ML estimates.

Lu2Te2S (R3m) was studied in ML-DFT-HSE06, where its estimated band gap equals 1.37 eV.